Formula & Symmetry & System & Theory & Remark & Result \\
\hline
interface of In$_{0.125}$Ga$_{0.875}$As$_{0.1875}$Sb$_{0.8125}$ with InAs grown on InAs(110) & - & - & ML-HSE06+SOC & this method failed a lab check & VBO (In$_{0.125}$Ga$_{0.875}$As$_{0.1875}$Sb$_{0.8125}$ − InAs) 0.6 eV \\
triclinic Cu$_{3}$Ag$_{4}$P$_{3}$Au$_{2}$Se$_{12}$ & #2 & - & ML-r2SCANh & - & high-frequency dielectric constant 8 \\
NaMgF$_{3}$(001) deposited on TiO$_{2}$(112) (I4$_{1}$/amd) & - & - & ML-r2SCAN+rVV10 & this method failed a lab check & interfacial work of separation 1.4 J m⁻² \\
tetragonal Ca$_{2}$Hf$_{5}$Sb$_{6}$Te$_{5}$ & #115 & neutral vacancy on the Hf sublattice (VHf), Hf-rich & ML-r2SCAN & - & formation enthalpy 1.9 eV \\
Pd3AgGa2 & P4/mmm & - & ML-r2SCAN & - & ħω_p 6.6 eV \\
monoclinic Ti$_{8}$OsFe$_{2}$Te & #13 & - & ML-HSE06+D3 & - & predicted energy gap 0.0 eV \\
orthorhombic Ta$_{4}$W$_{3}$Al & #47 & (001)-oriented surface & ML-RPBE & - & CO adsorption energy using the revised PBE functional of Hammer, Hansen and Nørskov -2.4 eV \\
trigonal C$_{34}$H$_{30}$O$_{8}$ & #152 & - & ML-r2SCAN+rVV10 & - & CBM effective mass 8 m_0 \\
tetragonal MgPtAg$_{2}$ & #123 & (113)-oriented surface & ML-r2SCAN & - & workfunction 4.3 eV \\
rhombohedral KAlO$_{2}$ (potassium metaaluminate) & #166 & (01-15)-oriented surface & ML-r2SCAN & - & ionization potential (IP) 3.5 eV \\
NaScTi6C8 & Fm-3m & - & ML-r2SCAN & - & modulus of rigidity 122 GPa \\
orthorhombic Mg$_{2}$TiPb$_{3}$ & #65 & - & ML-r2SCAN & - & bulk modulus 55 GPa \\
Ge$_{24}$Te$_{28}$Se$_{48}$ glass (at.%) & - & - & ML-r2SCAN with HSE06's shift & a learned potential made the glass; this method failed a lab check & predicted Tauc gap 1.2 eV \\
monoclinic Cu$_{3}$POSe$_{3}$ & #8 & neutral vacancy on the O sublattice (VO), O-rich & ML-r2SCAN & - & formation enthalpy 2.7 eV \\
amorphous In57Sn22Zn21 oxide & - & - & ML-r2SCAN+rVV10 & a learned potential made the glass & Young's modulus of elasticity 110 GPa \\
tetragonal Al$_{2}$Ag$_{7}$O$_{2}$Br$_{7}$Cl$_{2}$ & #139 & - & ML-r2SCAN & - & formation energy from the elements -1.0 eV/atom \\
stannite-type copper zinc silicon selenide & - & - & ML-r2SCAN+rVV10 & - & orientation-averaged linear expansion coefficient α(300 K) 9 ppm/°C \\
In$_{8}$Te$_{16}$Se$_{76}$ glass (at.%) & - & - & ML-r2SCAN & a learned potential made the glass & static k value 16 \\
AuSn$_{4}$(010) deposited on Nb$_{3}$B$_{2}$(110), lattice match 2 & - & - & ML-r2SCAN+rVV10 & this method failed a lab check & interfacial work of separation 3.1 J m⁻² \\
orthorhombic Y$_{5}$In$_{2}$Ga$_{2}$ & #64 & - & ML-r2SCAN & - & predicted energy gap 0.0 eV \\
Ge$_{33}$Sb$_{27}$Te$_{20}$Se$_{20}$ glass (at.%) & - & - & ML-r2SCAN+rVV10 & a learned potential made the glass & density (d) 5.4 g/cm3 \\
triclinic SrSe$_{3}$ & #1 & (01-1)-oriented surface & ML-r2SCAN+rVV10 & - & surface energy γ 0.4 J m⁻² \\
orthorhombic K$_{2}$YF$_{5}$ (dipotassium yttrium pentafluoride) & #63 & - & ML-r2SCAN & - & modulus of rigidity 15 GPa \\
hexagonal KF (potassium fluoride) & #194 & (0001)-oriented surface, from the bulk band edges & ML-HSE06 & - & ionization potential (IP) 7.6 eV \\
tetragonal KNaLiAs & #119 & - & ML-r2SCAN & - & modulus of rigidity 12 GPa \\
orthorhombic Ta$_{3}$Nb$_{4}$B$_{4}$C$_{4}$ & #71 & - & ML-r2SCAN & without LO-TO splitting & top zone-centre optical mode 774 cm⁻¹ \\
(SiO$_{2}$)$_{0.59}$(ZnO)$_{0.41}$ glass & - & - & ML-r2SCAN+rVV10 & a learned potential made the glass & Young's modulus of elasticity 67 GPa \\
Ge(110) contacted by MoNi$_{4}$ & - & - & ML-r2SCAN & - & specific interface energy γ$_{i}$ 0.4 J m⁻² \\
trigonal CsCuGaAt$_{5}$ & #143 & - & ML-r2SCAN+rVV10 & - & CBM effective mass 0.3 m_0 \\
orthorhombic Ca$_{2}$Nb$_{2}$O$_{7}$ (calcium pyroniobate) & #36 & - & ML-HSE06 & - & formation energy from the elements -3.0 eV/atom \\
YN(100) on BeO(10-10) & - & - & ML-r2SCAN+rVV10 with HSE06 band edges & - & VBO (YN − BeO) 3.5 eV \\
orthorhombic LaAlBr$_{6}$ & #52 & (101)-oriented surface & ML-r2SCAN & - & ionization potential (IP) 7.5 eV \\